Every entry in this file is a machine-learned estimate of what the listed functional would return, not a calculated or measured result. Some random noise has been added.

In the surrogate r2SCAN description of O at an interstitial site sitting between the Y (hcp) film and the Ge(111) surface (remark: an idealized interface), the interface segregation energy (lowest-energy interface site minus semiconductor bulk site) is -3.48 eV.
Next is an extra Hf atom between lattice sites in the interfacial region of Ni3B/SiGe(110) (remark: an idealized interface), where surrogate r2SCAN puts the energy of segregation (dopant at the optimal interface site minus dopant in the semiconductor) at -3.4 eV.
We consider one Pd atom in an interstitial position placed at the GdSi2-on-Si(110) interface (remark: an idealized interface), for which the surrogate r2SCAN segregation energy (best interface site versus semiconductor bulk, negative values favour pile-up) is about -2.89 eV.
Modelling an interface between Co (hcp) and Si(001) containing Se substituting for Si (remark: an idealized interface) with surrogate r2SCAN, one finds that the dopant segregation energy (best interface site relative to the semiconductor interior, negative if the interface is preferred) is -1.7 eV.
